{"formula": "InP–MgSe heterointerface, pseudomorphic on GaSb(001)", "xc": "ML-HSE06+SOC", "remark": "this method failed a lab check", "electron barrier from the first layer into the second [eV]": 0.9}